Learned estimates of DFT results for known or invented materials (not simulated directly)

We ran ML-DFT (r2SCAN) on Li8CuN3 (space group C2/m) and found that its slope of Eg versus pressure is -9 meV/GPa.
When Sc3PBi2 (space group C2/m) is calculated with ML-DFT (r2SCAN), the Fermi-level DOS including spin-orbit effects is 0.232 per eV per atom.
When Ba2InP2 (space group Cmmm) is calculated with ML-DFT (r2SCAN), the minimum unscreened ħω_p over polarizations is 2.17 eV.
We ran ML-DFT (r2SCAN) on the (111) face of MgV3SbPd4 (space group Fm-3m) and found that its half the trace of the surface stress tensor (tensile positive) is 1.26 N/m.
When CeIrBiO (space group P6/mmm) is calculated with ML-DFT (r2SCAN), the λ_dip (reflectance) is 530 nm.
We ran ML-r²SCAN+rVV10 on Na3Sr2PaS6 (space group P63/m) and found that its effective hole mass for density of states calculations is 7.4 m₀.
When Ba3Y4B4 (space group Immm) is calculated with ML-DFT (r2SCAN), the 12 component of the elastic stiffness tensor in Voigt notation is 17 GPa.
When Ba6La2MgSc2Ga2Se16 (space group P1) is calculated with ML-r²SCAN+rVV10, the Debye temperature from the mean phonon frequency is 247 K.
We ran ML-DFT (r2SCAN) on Ce6TaO12 (space group R-3) and found that its maximum local moment m_max is 0.72 μB.
We ran ML-DFT (r2SCAN) on RbPr4AgO8 (space group Cmmm) (remark: 4f levels left out) and found that its estimated direct band gap is 1.30 eV.
We ran ML-DFT (r2SCAN) on Zn10Ga2Cu3Ag (space group P2_1/m) and found that its ρ0 × λ is 12.7 ×10⁻¹⁶ Ω m².
When FeCr3Se6 (space group Fdd2) is calculated with ML-DFT (r2SCAN), the Im ε_inter at ħω = 0.75 eV is 11.0.